## FeSi16H12 (space group P-1), (01-3) surface
ML-r²SCAN results
ionization potential (IP): 4.73 eV